# Predictions of a model fitted to DFT for real and hypothetical materials

1. YBi₂O₄Cl [No. 5]: ML-r²SCAN electronic dielectric constant 5.02
2. La₀.₅Bi₀.₅Al₀.₇₅Sc₀.₂₅O₃–K₀.₅Na₀.₅Ta₀.₂₅Nb₀.₇₅O₃ heterointerface, strained to LaScO₃ (001): an ML model of a dielectric-dependent hybrid+SOC (remark: this method failed a lab check) valence-band edge of La₀.₅Bi₀.₅Al₀.₇₅Sc₀.₂₅O₃ above that of K₀.₅Na₀.₅Ta₀.₂₅Nb₀.₇₅O₃ 0.09 eV
3. PbTiO3/Y0.5Bi0.5Ga0.75Lu0.25O3 on Ba0.5Ca0.5Hf0.5Ti0.5O3(001): an ML model of a dielectric-dependent hybrid+SOC (remark: this method failed a lab check) conduction-band edge of Y₀.₅Bi₀.₅Ga₀.₇₅Lu₀.₂₅O₃ above that of PbTiO₃ 1.70 eV
4. hexagonal NbN(101̄0) on top of PbClF(001): ML-r²SCAN+rVV10 with HSE06 band edges (remark: this method failed a lab check) ΦBn 2.03 eV
5. S in Cu at 700 K: ML-r²SCAN Gibbs energy of GB segregation -0.96 eV
6. Mg2GaRu3 [P213], (110) surface: ML-r²SCAN workfunction 3.99 eV
7. CuPd(110) on LaPO₄(001): ML-r²SCAN+rVV10 with HSE06 band edges ΦBn 3.66 eV
8. CaCd₂As₂(0001)/Ge(111) heterojunction: ML-r²SCAN+rVV10 with HSE06 band edges valence-band edge of CaCd₂As₂ above that of Ge -0.28 eV
9. W₄Te₁₁SeO₄₈ (11̄2) [No. 2], from the bulk band edges: ML-r²SCAN ionization potential (IP) 8.66 eV
10. Co(0001) on HfGeO4(001) (scheelite structure): ML-r²SCAN+rVV10 with HSE06 band edges ΦBn 2.08 eV
11. Ce₂Hf₃Fe₃Br₅F₁₈ [No. 59]: ML-r²SCAN+U+rVV10 mh* 40 m_e
12. monolayer arsenene on Ag(111): ML-r²SCAN+rVV10 with HSE06 band edges (remark: this method failed a lab check) ΦBn 0.52 eV
13. amorphous K37S38Sr14Al11 oxide: ML-r²SCAN+rVV10 (remark: a learned potential made the glass) energy of formation from the elements -2.45 eV atom⁻¹
14. a-Ge–Sb–Te–Se (20 at.% Ge, 21 at.% Sb, 48 at.% Te and 11 at.% Se): ML-r²SCAN with HSE06's shift (remark: a learned potential made the glass; this method failed a lab check) predicted Tauc optical gap 0.64 eV
15. amorphous Sb48Al38La14 oxide: an ML model of a learned potential ρ 4.44 g/cm^3
16. AuAsSe [No. 62]: ML-r²SCAN predicted energy gap 0.00 eV
17. Ir(001) on LaGaO3(100) (orthorhombic perovskite structure): ML-r²SCAN+rVV10 with HSE06 band edges ΦBn 2.44 eV
18. Ba₂LaTaO₆ [No. 14], F on the O site: ML-HSE (remark: further charges may be stable) (1+/0) charge transition level above the VBM 5.00 eV
19. Rb₂TcH₉ [No. 189]: ML-r²SCAN predicted energy gap 5.20 eV
20. TaS₂(0001)/Cu₃VSe₄(100) interface, lattice match 2: ML-r²SCAN+rVV10 (remark: this method failed a lab check) ideal work of separation 0.66 J/m2
21. Mo [Im-3m], dilute Zr solute: ML-r²SCAN solution enthalpy referenced to the pure solute element -0.18 eV
22. Sr₂TaNbN₂O₄ [No. 1], at 300 K: ML-r²SCAN monoisotopic lattice thermal conductivity 3.4 W/mK
23. TaAs(001) on top of WSe₂(0001): ML-r²SCAN+rVV10 with HSE06 band edges (remark: this method failed a lab check) ΦBn 0.56 eV
24. InP3O9 [R-3]: ML-r²SCAN (remark: without LO-TO splitting) ω_max(Γ) 1316 1/cm
25. a-Ag–Al–Ge–Se (31 at.% Ag, 14 at.% Al, 11 at.% Ge and 44 at.% Se): ML-r²SCAN (remark: a learned potential made the glass) DC dielectric constant 15.0
26. In₄SbS₃ [No. 139]: ML-r²SCAN+rVV10 shear elastic modulus 29.3 GPa
27. InSb5 [Cmmm]: ML-r²SCAN predicted energy gap 0.00 eV
28. β-AlGaO₃–β-(Al₀.₇₅In₀.₂₅)₂O₃ heterointerface, strained to β-Al₁.₂₅In₀.₂₅Ga₀.₅O₃ (001): an ML model of a dielectric-dependent hybrid+SOC (remark: this method failed a lab check) valence-band edge of β-AlGaO₃ above that of β-Al₁.₅In₀.₅O₃ 0.08 eV
29. ScVO4 [I41/amd], N on O's site: ML-r²SCAN with HSE06 band edges (remark: further charges may be stable) (0/1−) charge transition level above the VBM 2.01 eV
30. Sc₆InS₃ [No. 11]: ML-r²SCAN shear elastic modulus 38.9 GPa
31. CsSn₂I₄Br [No. 160]: ML-r²SCAN bulk modulus K 10.1 GPa
32. Ba₀.₅Pb₀.₅ZrO₃–PbSn₀.₅Ti₀.₅O₃ heterointerface, strained to La₀.₅Y₀.₅ScO₃ (001): an ML model of a dielectric-dependent hybrid+SOC (remark: this method failed a lab check) conduction-band edge of PbSn₀.₅Ti₀.₅O₃ above that of Ba₀.₅Pb₀.₅ZrO₃ -0.74 eV